Surrogate-model predictions

Q: What does estimated r²SCAN give for Wᵢ diffusion in tetragonal zirconium oxide (space group P4₂/nmc, #137) (q=+3)?
A: The migration barrier is 2.23 eV.

Q: What does ML-HSE give for an iron–cadmium defect pair (Fe_Hf–Cd_Hf) in baddeleyite-type hafnium dioxide?
A: The association energy for neutral defects (> 0 is attractive) is 0.61 eV.